Surrogate-model predictions

Compound & Space group & Case & Functional & Result \\
\hline
zircon-type HfSiO4 & - & antisite Si on the Hf sublattice next to a Zn-for-Hf substitution & ML-estimated HSE06 & binding energy Eb (positive means attraction) for (Si_{Hf}–Zn_{Hf})[+2] formed from Si_{Hf}[+2] + Zn_{Hf}[0] 0.77 eV \\
m-HfO2 & - & Nb-for-Hf substitution next to a Cu interstitial defect & ML-predicted HSE06 & binding energy Eb (positive means attraction) for (Nb_{Hf}–Cu_{i})[0] formed from Nb_{Hf}[-1] + Cu_{i}[+1] 0.75 eV \\
BN & F-43m & C on N's site next to Li on B's site & estimated HSE06 & binding energy Eb (positive means attraction) for (C_{N}–Li_{B})[-2] formed from C_{N}[-1] + Li_{B}[-1] -0.4 eV \\
α-quartz SiO2 & P3221 & As-for-Si substitution next to a Zn-for-Si substitution & ML-HSE06 & binding energy Eb (positive means attraction) for Fermi energy at the valence band edge 0.11 eV \\
β-Si3N4 & - & Br-for-N substitution next to an Y-for-Si substitution & surrogate HSE06 & binding energy Eb (positive means attraction) for (Br_{N}–Y_{Si})[+1] formed from Br_{N}[+2] + Y_{Si}[-1] 1.84 eV \\